# ML estimates for materials that may not exist

According to ML-r2SCAN, a neutral lanthanum vacancy in LaY28B3O48 (#229) (La-rich) has an E_f of 13.35 eV. According to ML-HSE06, KCdGaSe3 (Cc) has an estimated band gap E_g of 2.42 eV. At the ML-r2SCAN level, PtSeO3 (#62) shows a hole eff. mass of 1.77 mₑ. At the ML-r2SCAN with hybrid band edges level, amorphous Ta0.8Sc0.2O2.3 on InAs (remark: a learned potential made the glass; this method failed a lab check) shows an E_c(insulator) - E_c(semiconductor) of 2.78 eV. At the ML-r2SCAN+rVV10 level, YAgBeTe3 (#11) shows an average electron effective mass of 0.50 mₑ. According to ML-r2SCAN+D3, amorphous As14Ga15S39Se20Te12 (remark: a learned potential made the glass) has an estimated energy gap excluding band tails of 1.40 eV. According to ML-r2SCAN, amorphous Fe61B37Ga2 (remark: a learned potential made the glass) has a dens. of 7.00 g/cm^3. According to ML-r2SCAN, Fe3CdS6 (#148) has an ω_p of 1.43 eV.